Task: estimate the ML-r²SCAN+U result for paired Mo-on-P and P-on-Mo antisites in Mo₃O₁₆P₃ (P1̄, No. 2) (charge: 0).
Answer: ΔE for site exchange of a nearby atom pair 1.30 eV